Estimates from a network trained on simulations for possibly hypothetical materials (not calculations).

ML-r²SCAN run on trigonal K₃LaBi₂O₆ (space group P-3m1) finished: r2SCAN gap without the coupling = 3.49 eV